Surrogate-model predictions (not first-principles results)

Within ML-HSE06 hybrid DFT, rhombohedral Ga₂SrOsO₆ (R3̄, rhombohedral) is found to have a predicted band gap of 1.79 eV.
Within ML-r²SCAN+U, triclinic AcV₂CrMoO₁₁ (P1̄, triclinic) is found to have a K_0 of 77 GPa.
Within ML-r2SCAN meta-GGA, orthorhombic Sr₃In₂GaSi₂ (Cmcm, orthorhombic) is found to have a plasma frequency of 2.59 eV.
Within ML-r2SCAN meta-GGA, non-crystalline Al₀.₆₈Si₀.₂₈Y₀.₀₄O₁.₆₄ (remark: a learned potential made the glass) is found to have an energy of formation of -3.09 eV atom⁻¹.
Within ML-r²SCAN+rVV10, triclinic C₂₈H₂₄CoN₄O₁₀ (P1̄, triclinic) is found to have a heat of formation of -0.33 eV atom⁻¹.
Within ML-r2SCAN meta-GGA, Er2FeCu3SiGe3 (I-42m) is found to have a heat of formation of -0.48 eV atom⁻¹.
ZnIn4Sb4Se (Imm2) was studied in ML-HSE06+D3, where its predicted band gap equals 0.43 eV.
Within an ML model of a dielectric-dependent hybrid+SOC, β-Al₁.₂₅In₀.₅Ga₀.₂₅O₃/β-(Al₀.₃₇₅Ga₀.₆₂₅)₂O₃, strained to β-AlGaO₃ (001) (remark: this method failed a lab check) is found to have a conduction band offset of β-Al₀.₇₅Ga₁.₂₅O₃ with respect to β-Al₁.₂₅In₀.₅Ga₀.₂₅O₃ of 0.32 eV.